Approximate values from a learned model.

We ran ML-DFT-r2SCAN on SrLaAuSb (F-43m) and found that its sunlight absorbed by an opaque piece is 54.8 %.
When Al₂Ge₆BiAs₂O (I4̄, No. 82) is calculated with ML-r2SCAN+rVV10, the sunlight absorbed by an opaque piece is 61.9 %.
When Ti₄BeCuB₆ (P4/mmm, No. 123) is calculated with ML-DFT-r2SCAN, the sunlight absorbed by an opaque piece is 46.3 %.
When Ba₃PdNb (P2₁/m, No. 11) is calculated with ML-DFT-r2SCAN, the sunlight absorbed by an opaque piece is 49.6 %.
When Ru6AgZn (P4/mmm) is calculated with ML-DFT-r2SCAN, the sunlight absorbed by an opaque piece is 26.1 %.
We ran ML-DFT-r2SCAN on Y₆Mg₂₃As (Fm3̄m, No. 225) and found that its sunlight absorbed by an opaque piece is 31.2 %.
We ran ML-DFT-r2SCAN on SrMg2Si2 (I4/mmm) and found that its sunlight absorbed by an opaque piece is 54.8 %.
When Ba₂RhAu₃In₄ (P4̄m2, No. 115) is calculated with ML-DFT-r2SCAN, the sunlight absorbed by an opaque piece is 34.9 %.
We ran ML-DFT-r2SCAN on Ti₅MgRh₆ (Immm, No. 71) and found that its sunlight absorbed by an opaque piece is 44.5 %.
We ran ML-DFT-r2SCAN on Hf22Sc3Al21N4 (Fd-3m) and found that its sunlight absorbed by an opaque piece is 43.7 %.
When Cr4ZnAl (P4/mmm) is calculated with ML-DFT-r2SCAN, the sunlight absorbed by an opaque piece is 48.0 %.
When Ca4Pt2Ga (I4/mmm) is calculated with ML-DFT-r2SCAN, the sunlight absorbed by an opaque piece is 40.8 %.
We ran ML-DFT-r2SCAN on La₆Mg₁₀Ge₂Ru (P3̄1m, No. 162) and found that its sunlight absorbed by an opaque piece is 38.0 %.
When Ni₂PdGa (R3m, No. 160) is calculated with ML-r2SCAN+rVV10, the sunlight absorbed by an opaque piece is 35.5 %.
When Nb₂ScTi₃N₆ (P2₁/c, No. 14) is calculated with ML-DFT-r2SCAN, the sunlight absorbed by an opaque piece is 26.7 %.
We ran ML-DFT-r2SCAN on TiPdS (P6₃mc, No. 186) and found that its sunlight absorbed by an opaque piece is 47.1 %.
We ran ML-DFT-r2SCAN on Sr₄RuCu₂In (R3̄m, No. 166) and found that its sunlight absorbed by an opaque piece is 40.4 %.
We ran ML-DFT-r2SCAN on Sc₂Pt₅Au (Pbam, No. 55) and found that its sunlight absorbed by an opaque piece is 43.0 %.
We ran ML-r2SCAN+rVV10 on Sr₃ScTe₄ (Cmmm, No. 65) and found that its sunlight absorbed by an opaque piece is 76.6 %.
When Sr₃Hf₂ZrPd₃ (P4/nmm, No. 129) is calculated with ML-DFT-r2SCAN, the sunlight absorbed by an opaque piece is 47.3 %.
When MoP₂IrRh₆W₂ (Cmcm, No. 63) is calculated with ML-DFT-r2SCAN, the sunlight absorbed by an opaque piece is 36.5 %.
We ran ML-DFT-r2SCAN on WFe₃Ni₁₂ (P4/mmm, No. 123) and found that its sunlight absorbed by an opaque piece is 32.3 %.
We ran ML-DFT-r2SCAN on Sr2ScCu3P6Pd2Pt (P4/nmm) and found that its sunlight absorbed by an opaque piece is 47.6 %.
We ran ML-DFT-r2SCAN on Ni₂PdSe₄ (P1̄, No. 2) and found that its sunlight absorbed by an opaque piece is 40.7 %.